Estimates from a network trained on simulations for known or invented materials

ML-r2SCAN+rVV10 gives BaZnGeSe4 (Fdd2) (remark: without LO-TO splitting) a highest Γ-point phonon frequency of 300 cm-1.
ML-r2SCAN meta-GGA gives CsAgTiF6 (cesium silver titanium fluoride) (P312) (remark: without LO-TO splitting) a highest Γ-point phonon frequency of 582 cm-1.
ML-r2SCAN+U gives Sr2SmFeO6 (strontium samarium iron oxide) (P21/c) (remark: without LO-TO splitting) a highest Γ-point phonon frequency of 707 cm-1.
ML-r2SCAN meta-GGA predicts that the Zn-Zr compound ZnZr2 (Fddd) (remark: without LO-TO splitting) has a highest Γ-point phonon frequency of 207 cm-1.
ML-r2SCAN meta-GGA gives Zr3Zn4Si6 (zirconium zinc silicide) (I4/mmm) (remark: without LO-TO splitting) a highest Γ-point phonon frequency of 393 cm-1.
ML-r2SCAN meta-GGA predicts that SrAg2As2 (I4/mmm) (remark: without LO-TO splitting) has a highest Γ-point phonon frequency of 196 cm-1.
ML-r2SCAN+U gives C5H11MnNO6 (Cc) (remark: without LO-TO splitting) a highest Γ-point phonon frequency of 3289 cm-1.
ML-r2SCAN meta-GGA predicts that ScBiO4 (scandium bismuth oxide) (C2/c) (remark: without LO-TO splitting) has a highest Γ-point phonon frequency of 657 cm-1.